Surrogate-model predictions for real and hypothetical materials.

Formula  Space group  Case  Method  Remark  Result
CuPd(110) on an ilmenite-type MgTiO3(10−14) substrate  -  -  ML-r2SCAN+rVV10 with HSE06 band edges  -  barrier height ΦBn 1.49 eV
Ca3Nb2O2(PO4)4  P63mc  O vacancy  ML-r2SCAN with HSE06 band edges  further charges may be stable  ε(+/0) − Ev 3.93 eV
Sc3Al15Ir4Pt11  P63mc  -  ML-r²SCAN  -  formation energy -1.10 eV atom⁻¹
copper hafnium sulfide (Cu4HfS4)  P-43m  (100) face  ML-r²SCAN  -  surface energy 0.47 J m⁻²
Zr2CuAl intermetallic  Fm-3m  (311) face  ML-r²SCAN  -  electron work function 3.71 eV
Zr18FeGe2Bi4As2  Cmce  -  ML-r²SCAN  -  formation energy -0.60 eV atom⁻¹
CaGeO3  Cmcm  (130) surface  ML-RPBE  -  RPBE adsorption energy of CO -0.49 eV
amorphous Al0.51La0.41Si0.08O1.54  -  -  an ML model of a learned potential  -  specific mass 4.48 g/cm³